At the ML-HSE06 on a learned potential's paths level, germanium vacancy (V_Ge) diffusion in KGeNbO5 in P-1 (ion charge: 1, path: the easiest) shows a migration barrier of 1.74 eV. At the ML-r2SCAN on a learned potential's paths level, rhodium vacancy (V_Rh) diffusion in Rh7Zr in Im-3m (path: the easiest) shows a migration barrier of 1.63 eV. At the ML-r2SCAN+rVV10 on a learned potential's paths level, cadmium hopping between interstitial positions in ordered Mg0.4Cd0.6Se0.2S0.8 in I-4m2 (ion charge: 2, path: the easiest) shows a migration barrier of 0.50 eV. According to ML-r2SCAN+U on a learned potential's paths, oxygen vacancy (V_O) diffusion in CuNa2O2 in C2/m (ion charge: 1, path: the easiest) has a migration barrier of 1.06 eV. At the ML-HSE06 on a learned potential's paths level, oxygen vacancy (V_O) diffusion in GaSc3HfO8 in Pnma (ion charge: -2, path: the easiest) shows a migration barrier of 0.71 eV. According to ML-r2SCAN on a learned potential's paths, carbon vacancy (V_C) diffusion in Nb8Zr3C7 in P-3m1 (path: the easiest) has a migration barrier of 3.79 eV. At the ML-r2SCAN on a learned potential's paths level, Au migration by the vacancy mechanism in Mg2Au3 in I4/mmm (path: the easiest) shows a migration barrier of 0.67 eV. At the ML-r2SCAN+rVV10 on a learned potential's paths level, sulfur hopping between interstitial positions in GaMgSbS in R3m (path: the easiest) shows a migration barrier of 0.66 eV.